compound  space group  system  functional  remark  result
cubic LiF(100)/cubic AlAs(110) interface  -  -  ML-r²SCAN+rVV10  this method failed a lab check  work of separation 0.41 J/m^2
LaHfTi2Ta3N10  Amm2, #38  N vacancy (VN), Δμ at the growth limit of lowest defect ΔHf  ML-r²SCAN with HSE06 band edges  further charges may be stable  defect formation enthalpy with the Fermi energy at midgap -0.88 eV
Ta3Co3GaSiAs  C222, #21  -  ML-r²SCAN+rVV10  -  κL (avg., isotopically pure, 300 K, r2SCAN-BTE) 23.6 W/(m K)
NaTiSrF6  C2/c, #15  -  ML-r²SCAN+U  -  predicted Eg 2.04 eV
AlTiCH glass (atomic ratio Al:Ti:C:H = 36:24:11:29, 2.202 g/cc)  -  -  ML-r2SCAN meta-GGA  a learned potential made the glass  DC dielectric constant 15.1
bilayer V2BrSe4  -  -  ML-r²SCAN+rVV10  this method failed a lab check  work of separation 0.328 J/m^2
β-In0.25Al0.75GaO3–β-Ga0.5Al1.5O3 heterointerface grown on β-Al0.25In0.25Ga1.5O3(−201)  -  -  an ML model of a dielectric-dependent hybrid with spin–orbit coupling  this method failed a lab check  barrier height for electrons going from β-Al0.75In0.25GaO3 to β-Al1.5Ga0.5O3 0.61 eV
LiBeP  P4/nmm, #129  Li-on-Be antisite defect (LiBe)  ML-HSE06 hybrid DFT  further charges may be stable  transition level ε(0/−) measured from the VBM 0.00 eV
Si–Hf–O glass (19.7 at.% Si, 13.7 at.% Hf and 66.7 at.% O)  -  -  ML-r²SCAN+rVV10  a learned potential made the glass  density ρ 4.85 g/cm3
Sm2Pt2In  P4/mbm, #127  -  ML-r2SCAN meta-GGA  -  shear modulus 37.6 GPa
AuGa2 contact to Si(111)  -  -  ML-r2SCAN meta-GGA  -  interfacial energy σ 0.62 J/m^2
Ru (elemental ruthenium)  P63/mmc, #194  dilute Ga impurity  ML-r2SCAN meta-GGA  -  heat of solution with respect to the pure elemental solute -0.06 eV